Estimated by a model fitted to DFT

compound & theory & remark & work of separation W$_{sep}$ [J m⁻²] \\
\hline
IrGe$_4$(10$\bar{1}$0)/hexagonal GaN(10$\bar{1}$0) & ML-estimated r²SCAN+rVV10 & this method failed a lab check: work of separation & 1.8 \\
Im-3m Ta(100) on P6/mmm ZrB2(11-20) & ML-estimated r²SCAN+rVV10 & - & 4.5 \\
Zr$_2$Se(010)/Cu$_2$CdSiS$_4$(010) & ML-estimated r²SCAN+rVV10 & this method failed a lab check: work of separation & 1.9 \\
PrMg$_2$(111)/Au(111) & ML-estimated r²SCAN+rVV10 & - & 2.8 \\